Properties predicted by machine learning (not simulated directly):

formula & symmetry & functional & remark & predicted least direct gap [eV] \\
\hline
Li2GeO3 & P21/c & ML-HSE06 & - & 5.7 \\
Sr3Li2Er2Hf2O11 & Cmc21 & ML-r2SCAN0 & 4f levels left out & 6.7 \\
PrSc4US9 & P2_1/m & ML-HSE06 & 4f levels left out & 0.9 \\
alpha-Li$_5$GaO$_4$ & - & ML-HSE06 & - & 5.9 \\
ordered Cd$_{0.5}$Zn$_{0.5}$FeO$_2$ & I$\bar{4}$, No. 82 & ML-r2SCAN+U & - & 0.5 \\
BaAg3GaS4 & Pna21 & ML-r²SCAN & - & 1.5 \\
LiPt$_2$S$_3$ & P$\bar{3}$m1, No. 164 & ML-optB86b-vdW & - & 0.9 \\
Li3TiNb3O7 & P3m1 & ML-r2SCAN+U & - & 1.5 \\